Machine-learning estimates, not calculations

Silicon at a carbon site next to zinc replacing a carbon atom in cubic diamond (C) was studied in ML-predicted HSE06 (remark: shallow levels aren't counted), where its position of the +1/0 level above the VBM equals 0.11 eV.
A Ni atom at an interstitial site beside Hf replacing an Al atom in α-Al2O3 was studied in ML-estimated HSE06 (remark: shallow levels aren't counted), where its (-2/-3) level measured from the valence band maximum equals 8.02 eV.